Estimates from a network trained on simulations for materials that may not exist

crystal	method	remark	formation energy [eV/atom]
melt-quenched amorphous B27La8.6Li7.3O57.1	ML-r2SCAN+rVV10	a learned potential made the glass	-2.86
melt-quenched amorphous Ti22.6Al8.3Si3.8O65.3	ML-r2SCAN+rVV10	a learned potential made the glass	-3.23
melt-quenched amorphous bismuth-titanium-selenium (42 at.% Bi, 37 at.% Ti and 21 at.% Se)	ML-r2SCAN+rVV10	a learned potential made the glass	-0.33
melt-quenched amorphous germanium-silicon-tellurium-selenium (7 at.% Ge, 12 at.% Si, 56 at.% Te and 25 at.% Se)	ML-r2SCAN+rVV10	a learned potential made the glass	-0.06
melt-quenched amorphous germanium-antimony-selenium-sulfur (14 at.% Ge, 24 at.% Sb, 25 at.% Se and 37 at.% S)	ML-r2SCAN+rVV10	a learned potential made the glass	-0.22
melt-quenched amorphous silicon-antimony-tellurium (34 at.% Si, 60 at.% Sb and 6 at.% Te)	ML-r2SCAN+rVV10	a learned potential made the glass	0.18
melt-quenched amorphous Si36B6.4O9.8N47.8	ML-r2SCAN+rVV10	a learned potential made the glass	-1.30
melt-quenched amorphous iron-silicon (39 at.% Fe and 61 at.% Si, ρ = 2.539 g/cm³)	ML-r2SCAN+rVV10	a learned potential made the glass	0.08
melt-quenched amorphous C:H (15 at.% H, ρ = 3.004 g/cm³)	ML-r2SCAN+rVV10	a learned potential made the glass	0.52
melt-quenched amorphous Zr21.8Hf14.5O45.9N17.8	ML-r2SCAN+rVV10	a learned potential made the glass	-3.09
amorphous iron-cobalt-aluminum-boron (44 at.% Fe, 44 at.% Co, 5 at.% Al and 7 at.% B)	ML-r²SCAN	a learned potential made the glass	0.02
amorphous copper-titanium-tantalum-niobium (45 at.% Cu, 23 at.% Ti, 23 at.% Ta and 9 at.% Nb)	ML-r²SCAN	a learned potential made the glass	0.11
melt-quenched amorphous germanium-antimony-tellurium-selenium (10 at.% Ge, 10 at.% Sb, 66 at.% Te and 14 at.% Se)	ML-r2SCAN+rVV10	a learned potential made the glass	0.03
melt-quenched amorphous Si33.8Al5.5O30.3N30.3	ML-r2SCAN+rVV10	a learned potential made the glass	-1.94
melt-quenched amorphous Zn28.8Ga10.1B6.9O54.2	ML-r2SCAN+rVV10	a learned potential made the glass	-1.83
melt-quenched amorphous phosphorus-selenium-sulfur (5 at.% P, 15 at.% Se and 80 at.% S)	ML-r2SCAN+rVV10	a learned potential made the glass	0.05